Approximate values from a learned model for materials that may not exist:

ML-r2SCAN run on rhombohedral ordered Rb0.5Li0.5F (space group #166) finished: ab-plane hole mass = 6.0 m₀
ML-r2SCAN+rVV10 run on hexagonal FrAs4O6Br (space group #191) finished: ab-plane hole mass = 0.97 m₀
ML-r2SCAN run on trigonal AgCaAlH6 (space group #163) finished: ab-plane hole mass = 0.87 m₀
ML-r2SCAN+rVV10 run on rhombohedral Ba2AgP (space group #160) finished: ab-plane hole mass = 3.6 m₀
ML-r2SCAN run on tetragonal K4Li10PoH12N8 (space group #84) finished: ab-plane hole mass = 7.4 m₀
ML-r2SCAN+U run on Cs11LiMn4O16 (space group I-42m) finished: ab-plane hole mass = 17.7 m₀
ML-r2SCAN+rVV10 run on hexagonal GeO (space group #186) finished: ab-plane hole mass = 1.58 m₀
ML-r2SCAN+U run on trigonal Ac3Rh2CrO9 (space group #164) finished: ab-plane hole mass = 3.2 m₀
ML-r2SCAN+rVV10 run on rhombohedral NaScS2 (space group #166) finished: ab-plane hole mass = 0.52 m₀
ML-r2SCAN+U run on rhombohedral Mn2Fe3V(AsO4)6 (space group #146) finished: ab-plane hole mass = 10.0 m₀
ML-r2SCAN run on tetragonal YAg5F8 (space group #119) finished: ab-plane hole mass = 5.7 m₀
ML-r2SCAN run on tetragonal Ba2NiH5 (space group #107) finished: ab-plane hole mass = 2.33 m₀
ML-r2SCAN+rVV10 run on tetragonal Ag3CuIn4Te8 (space group #81) finished: ab-plane hole mass = 0.55 m₀
ML-r2SCAN+U run on rhombohedral NdCrF6 (space group #148) finished: ab-plane hole mass = 22.1 m₀
ML-r2SCAN run on rhombohedral ordered Na0.375Rb0.5K0.125F (space group #166) finished: ab-plane hole mass = 6.2 m₀
ML-r2SCAN run on trigonal CsRbMnF6 (space group #156) finished: ab-plane hole mass = 21.8 m₀